Values estimated by a neural network for materials that may not exist (not first-principles results).

## Br1 F6 O2 Sb1 in No. 13
ML-r2SCAN+rVV10 results
average electron effective mass: 5.1 mₑ